# Surrogate-model predictions for known or invented materials

ML-r2SCAN gives Mg2SnGeP4 (space group I-42m, No. 121) a m_n* parallel to the (001) plane of 0.35 m_e.